Estimates only: a machine-learned model predicted what each named method would give, and no value below is a calculation or measurement. Some random noise has been added.

The ML-HSE06 number for the pairing energy (energy released on pairing) for neutral defects of W_i–Fe_Ge in α-Ge is 2.3 eV.
ML-HSE06 predicts the binding energy (positive if they attract) (between neutral defects) for interstitial iron paired with a sulfur-on-germanium substitution (Fe_i–S_Ge) in zinc-blende Si0.5Ge0.5 (modeled as an ordered alloy) to be 1.71 eV.
Note that the ML-HSE06 binding energy E_b (energy cost of separating the pair) for neutral defects for the complex formed by an interstitial Mo atom and Be on a lattice site in diamond-cubic Ge (Fd-3m) is 1.7 eV.
Our ML-HSE06 estimate of the complex binding energy (neutral pair from neutral constituents, positive means attraction) for O in an interstitial position adjacent to substitutional Pt in silicon is about 0.4 eV.
ML-HSE06 pair binding energy for neutral pair from neutral constituents (positive means attraction) for the Cd<sub>Si</sub>-Cu<sub>i</sub> complex in zincblende SiGe (compositionally ordered alloy): 1.5 eV.
Method: ML-HSE06; property: E_bind for neutral pair from neutral constituents (positive means attraction); structure: Pd substituting for Ge neighboring B substituting for Ge in zinc-blende SiGe (ordered mixed crystal); value: about 0.2 eV.
Within ML-HSE06, the binding energy (energy released on pairing) for neutral defects for a nearest-neighbor N(Ge)–H(i) pair in diamond-cubic germanium comes to 2.21 eV.
